According to ML-DFT (r2SCAN), CrGa3Mo2(332) (Imma, #74) has a work function of 4.5 eV.
According to ML-DFT (r2SCAN), Sc3WRe5(130) (Imma, #74) has a surface energy of 2.9 J/m2.